Rough figures, taken from calculations and perturbed at random.

This section concerns Mo on W's site next to a vacancy of S in 2H-WS2 (P63/mmc), whose complex binding energy (positive means attraction) for neutral pair from neutral constituents in approximate hybrid DFT (HSE06) is about 0.1 eV.
For Ga_Al or Ga_In at the In₀.₅Al₀.₅As/InP(001) interface (1.43 × 10¹⁴ atoms per square centimeter), approximate hybrid DFT (HSE06) gives the interfacial segregation energy relative to bulk InP as about -0.13 eV.
We report the approximate hybrid DFT (HSE06) interfacial segregation energy relative to bulk Si₀.₅Ge₀.₅ for beryllium occupying Ge or Si lattice sites at the interface of Si₀.₅Ge₀.₅ on (111)-oriented silicon (1.95 × 10¹⁴ atoms per square centimeter) (remark: the alloy is an ordered stand-in) as 0.1 eV.
The entry for vacancy-assisted diffusion of substitutional tantalum on molybdenum sites in Mo records the approximate DFT (r2SCAN) impurity-vacancy binding energy (positive for attraction) as 0.0 eV.
In the case of vacancy-assisted diffusion of substitutional copper on rhodium sites in Rh, the migration energy (Em) for three-dimensional transport from approximate DFT (r2SCAN) is 1.27 eV.
Within approximate hybrid DFT (HSE06), the E(impurity at interface) − E(impurity in bulk Si) for N incorporated on Ge or Si sites at the boundary between the Ge layer and the underlying Si(001) (1.69 × 10¹⁴ atoms per square centimeter) (remark: another sort of site lies lower) comes to -0.06 eV.
Result for the AlGaSb (Al fraction 0.625)/AlSb heterojunction grown on InAs(001), approximate HSE06 with spin–orbit coupling level, conduction band discontinuity ΔEc (positive if higher in the second layer): about -0.10 eV.
Evaluating the complex binding energy (positive means attraction) for Fermi level in the middle of the gap for gallium-site silicon complexed with indium-site tin (SiGa–SnIn) in CuAu-I ordered InGaAs₂ (P4̄m2, alloy with ordered site occupancy) with approximate hybrid DFT (HSE06) gives about -0.40 eV.
The predicted interfacial segregation energy relative to bulk GaN for In_Al or In_Ga at the Al₀.₂₅Ga₀.₇₅N/GaN(0001) interface (2.85 × 10¹⁴ atoms per square centimeter), using approximate hybrid DFT (HSE06), is -0.09 eV.
Here the migration energy (Em) for three-dimensional transport for Oᵢ migration in rock-salt TiC is given by approximate DFT (r2SCAN) as 3.86 eV.
The metastable (2−/−) defect level below the bottom of the conduction band for oxygen-site sulfur complexed with interstitial oxygen (S_O–Oᵢ) in monoclinic Ga₂O₃, according to approximate hybrid DFT (HSE06), is about 1.3 eV.
Entry for C on N's site next to Si on N's site in β-Si3N4 (P63/m) (remark: the host may rearrange around C_N–Si_N(+2)): approximate hybrid DFT (HSE06) complex binding energy (positive means attraction) for C_N⁺ + Si_N⁺ ⇌ (C_N–Si_N)²⁺ = about 0.6 eV.
Density functional theory with approximate hybrid DFT (HSE06) puts the migration energy (Em) for three-dimensional transport for Zrᵢ migration in bixbyite Y₂O₃ (doubly positive) (remark: If the spin changes on the way, to 2 unpaired electrons, the barrier in r2SCAN could be as low as 2.01 eV; If the spin changes on the way, to 2 unpaired electrons, the barrier in HSE06 could be as low as 1.94 eV) at 2.7 eV.
The approximate hybrid DFT (HSE06) number for the migration energy (Em) for three-dimensional transport of Bᵢ migration in tetragonal SrTiO₃ (triply positive) is about 2.2 eV.
We report the approximate hybrid DFT (HSE06) metastable (0/+) defect level above the top of the valence band for oxygen-site carbon complexed with oxygen-site fluorine (CO–FO) in monoclinic ZrO₂ (P2₁/c) as about 2.83 eV.
Within approximate hybrid DFT (HSE06), the interfacial segregation energy relative to bulk GaSb for interstitial H at the InAs/GaSb(001) interface (1.33 × 10¹⁴ atoms per square centimeter) comes to about 0.03 eV.
